Crystal & Space group & System & Theory & Remark & Result \\
\hline
MgAg2HfS4 & I222 & - & ML-DFT-HSE06 & - & estimated band gap 2.05 eV \\
Y2AuGe3 & Pnma & (101) surface & ML-DFT-r2SCAN & - & meta-GGA (r2SCAN) adsorption energy for *C 2.78 eV \\
Lu$_{2}$Zn$_{17}$ & #166 & - & ML-DFT-r2SCAN & - & unscreened plasma frequency 4.63 eV \\
Pt(001) on Li$_{3}$PO$_{4}$(110) & - & - & ML-r2SCAN+rVV10 with HSE06 band edges & - & n-type SBH 5.22 eV \\
a-HfO$_{2}$/largely disordered Rh$_{3}$Zr interface, with 7 O/nm² at the interface & - & - & ML-DFT-r2SCAN & a learned potential made the glass & unrelaxed work of adhesion 3.97 J m⁻² \\
Co$_{2}$BC & #38 & (111) surface plane & ML-DFT-r2SCAN & - & meta-GGA (r2SCAN) adsorption energy for *S -1.54 eV \\
Ga$_{3}$AlP$_{4}$ & #215 & - & ML-DFT-HSE06 & - & formation energy per atom -0.57 eV atom⁻¹ \\
KH2PO4 & P21/c & (102) surface & ML-DFT-r2SCAN & - & IP 6.57 eV \\
Ti$_{2}$PtB$_{3}$ & #164 & (0001) surface plane & an ML model of the study of adsorption in HSE06 (starting from r2SCAN+rVV10's structures) & - & CO adsorption energy (HSE06) -0.95 eV \\
Gd2MgO4 & P-3m1 & - & ML-DFT-r2SCAN & - & estimated band gap 3.95 eV \\
amorphous Ge46P8Te29Se17 & - & - & ML-r2SCAN with HSE06's shift & a learned potential made the glass; this method failed a lab check & estimated optical band gap E$_{g}$ from the Tauc plot 0.44 eV \\
K2Ca3I8 & C2/m & - & ML-r2SCAN+rVV10 & - & formation energy per atom -1.79 eV atom⁻¹ \\
HfPtSb & Pnma & (210) surface & ML-DFT-r2SCAN & - & workfunction 4.27 eV \\
CdSe(10$\bar{1}$0) with a ZrRh$_{3}$ overlayer & - & - & ML-r2SCAN with HSE06 band edges & this method failed a lab check & n-type SBH -0.16 eV \\
interface of AlP with Al$_{0.25}$Ga$_{0.75}$As$_{0.125}$P$_{0.875}$ on a (001) GaP substrate & - & - & ML-HSE06 with spin–orbit coupling & this method failed a lab check & valence band offset (AlP relative to Al$_{0.25}$Ga$_{0.75}$As$_{0.125}$P$_{0.875}$) -0.57 eV \\
a-HfO$_{2}$/Tc$_{3}$Ir interface, with 4.5 O/nm² at the interface & - & - & ML-DFT-r2SCAN & a learned potential made the glass & unrelaxed work of adhesion 2.68 J m⁻² \\
1L-GaSe/Td-MoTe$_{2}$ interface & - & - & ML-r2SCAN+rVV10 with HSE06 band edges & this method failed a lab check & n-type SBH 1.35 eV \\
amorphous Zn66Sn31Ge3 oxide & - & - & ML-r2SCAN+rVV10 & a learned potential made the glass & energy of formation -1.65 eV atom⁻¹ \\
zircon-type ZrSiO$_{4}$(100) covered by cubic AlP(110), coincidence cell 3 & - & - & ML-r2SCAN+rVV10 & this method failed a lab check & interfacial work of separation 1.22 J m⁻² \\
Cr(110) on MgO(110) & - & - & ML-r2SCAN+rVV10 with HSE06 band edges & - & n-type SBH 2.53 eV \\
monoclinic Ca$_{3}$V$_{2}$O$_{8}$(100) on a tetragonal BiOF(001) substrate & - & - & ML-r2SCAN+rVV10 with HSE06 band edges & - & valence band offset (Ca$_{3}$V$_{2}$O$_{8}$ relative to BiOF) 0.00 eV \\
monolayer phosphorene on HfN(100) & - & - & ML-r2SCAN+rVV10 with HSE06 band edges & this method failed a lab check & n-type SBH 0.20 eV \\
AlGaN$_{2}$(000$\bar{1}$) with a ScNi$_{2}$ overlayer & - & - & ML-DFT-r2SCAN & - & interfacial energy 0.49 J m⁻² \\
LuAuZn$_{2}$ & #63 & - & ML-DFT-r2SCAN & - & modulus of rigidity (G) 35.1 GPa \\
P4/mmm TiAl(101) on Fddd Sc2Te3(001) & - & - & ML-r2SCAN+rVV10 & this method failed a lab check & interfacial work of separation 1.33 J m⁻² \\
I4/mmm Pt2Si(100) on R-3c Cr2O3(10-11) & - & - & ML-r2SCAN+rVV10 with HSE06 band edges & this method failed a lab check & n-type SBH 2.13 eV \\
Y$_{2}$ZnNiSe$_{5}$ & #164 & - & ML-r2SCAN, quasi-harmonic to first order & - & direction-averaged linear expansion coefficient α$_{L}$(300 K) computed with the r2SCAN functional 12.1 ×10⁻⁶ K⁻¹ \\
Pnma CaZrO3(010) on P-6m2 WN(10-10) & - & - & ML-r2SCAN+rVV10 & this method failed a lab check & interfacial work of separation 1.78 J m⁻² \\
ZrNi$_{3}$Ga$_{2}$ & #194 & (10$\bar{1}$0) surface plane & ML-DFT-r2SCAN & - & surface formation energy 1.94 J m⁻² \\
1L-MoTe$_{2}$/WSi$_{2}$(110) interface & - & - & ML-r2SCAN+rVV10 with HSE06 band edges & this method failed a lab check & n-type SBH 0.55 eV \\
Hf4CuInC2 & P-6m2 & (0001) surface & ML-DFT-r2SCAN & - & workfunction 4.39 eV \\
ZnSe/ZnTe on MgS(001) & - & - & ML-HSE06 with spin–orbit coupling & this method failed a lab check & valence band offset (ZnSe relative to ZnTe) -1.22 eV \\